Estimated by a model fitted to DFT

4H-SiC (P63mc), S_Si substitutional defect and an extra Li atom between lattice sites side by side
functional: surrogate HSE06
remark: shallow levels aren't counted
charge transition level (+1/0) below the conduction band minimum: 0.25 eV

o-HfO2 (Pca21), Ta on Hf's site next to W on Hf's site
functional: ML-predicted HSE06
remark: shallow levels aren't counted
+1/0 thermodynamic level below the CBM: 1.49 eV